Output of a DFT surrogate (not simulated directly).

| Formula | Method | Remark | n-SBH [eV] |
|---|---|---|---|
| interface between ScZn12 and c-BN(001) | ML-r2SCAN with HSE06 band edges | this method failed a lab check | 3.2 |
| interface between Sn4As3 and ZnO(000-1) | ML-r2SCAN with HSE06 band edges | this method failed a lab check | 0.3 |
| interface between LaSe and 6H-SiC(000-1) | ML-r2SCAN with HSE06 band edges | this method failed a lab check | 2.6 |
| CoSi on AlGaN2(0001) | ML-r2SCAN with HSE06 band edges | this method failed a lab check | 1.7 |
| interface between LaPb3 and 6H-SiC(000-1) | ML-r2SCAN with HSE06 band edges | this method failed a lab check | 2.2 |
| interface between ScAg and H-terminated diamond(001) | ML-r2SCAN with HSE06 band edges | this method failed a lab check | 4.5 |
| interface between HfIr3 and 3C-SiC(110) | ML-r2SCAN with HSE06 band edges | this method failed a lab check | 0.7 |
| interface between Ta2Co and Ge(111) | ML-r2SCAN with HSE06 band edges | this method failed a lab check | 0.6 |
| interface between NiGe and AlGaN2(000-1) | ML-r2SCAN with HSE06 band edges | this method failed a lab check | 1.9 |
| interface between YCu5 and Ge(001) | ML-r2SCAN with HSE06 band edges | this method failed a lab check | 0.3 |
| Er3Si5 on GaN(10-10) | ML-r2SCAN with HSE06 band edges | this method failed a lab check; 4f levels left out | 0.7 |
| interface between MgAg and Si(110) | ML-r2SCAN with HSE06 band edges | this method failed a lab check | 0.6 |
| YZn3 on ZnS(001) | ML-r2SCAN with HSE06 band edges | this method failed a lab check | 0.9 |
| YNi on BeTe(001) | ML-r2SCAN with HSE06 band edges | this method failed a lab check | 1.2 |
| interface between ZrCo2 and ZnTe(001) | ML-r2SCAN with HSE06 band edges | this method failed a lab check | 1.2 |
| AuZn on Si(001) | ML-r2SCAN with HSE06 band edges | this method failed a lab check | 0.7 |
| interface between AgZn and AlAs(001) | ML-r2SCAN with HSE06 band edges | this method failed a lab check | 1.1 |
| ZrH on AlAs(001) | ML-r2SCAN with HSE06 band edges | this method failed a lab check | 0.6 |
| interface between V3Pt and GaN(0001) | ML-r2SCAN with HSE06 band edges | this method failed a lab check | 0.5 |
| interface between PtSn and Ga2AsSb(001) | ML-r2SCAN with HSE06 band edges | this method failed a lab check | 0.2 |
| interface between Ta2B and β-Ga2O3(001) | ML-r2SCAN with HSE06 band edges | this method failed a lab check | 0.0 |
| interface between MgCu2 and ZnSe(001) | ML-r2SCAN with HSE06 band edges | this method failed a lab check | 0.7 |
| interface between Sc5Sn3 and Si(110), with H segregation | ML-r2SCAN with HSE06 band edges | this method failed a lab check | 0.2 |
| interface between LaPd5 and H-terminated diamond(001) | ML-r2SCAN with HSE06 band edges | this method failed a lab check | 3.9 |